Machine-learning estimates for possibly hypothetical materials (not simulated directly)

At the ML-r2SCAN+rVV10 level, a-Si-Ge-Se (35 at.% Ge and 25 at.% Se, balance Si) (remark: a learned potential made the glass) shows a formation energy of 0.01 eV/atom.
According to ML-r2SCAN with HSE06 band edges, a Ge interstitial in trigonal BiGeSbO₆ in P312, trigonal (remark: further charges may be stable) has a transition level above valence band (0/-1) of 3.16 eV.
At the ML-r2SCAN level, orthorhombic Co₇AlSc₅Zr₃₅Mg₂₈ in Fmm2, orthorhombic shows an estimated band gap of 0.00 eV.
According to ML-r2SCAN+rVV10, tetragonal LaNiAs₂ (lanthanum nickel arsenide) in I4̄m2, tetragonal has a formation energy of -1.03 eV/atom.
According to ML-r2SCAN, Mg2ZnTeN4 in Pmn21 has a mean lattice thermal conductivity with one isotope of each element at 300 K by the Boltzmann equation in r2SCAN of 37 W/(m K).
At the ML-r2SCAN, over all directions level, cubic Ca₄NaB₃N₆ in Im3̄m, cubic shows a mean electron effective mass of 0.44 m_e.
According to ML-RPBE, a (001) slab of tetragonal Sc₄Fe₂NiP₃ (scandium iron nickel phosphide) in I4̄, tetragonal has an adsorption energy of H by RPBE of -0.49 eV.
According to ML-r2SCAN, a-IWO (In:W = 62:38) (remark: a learned potential made the glass) has a static dielectric constant of 14.4.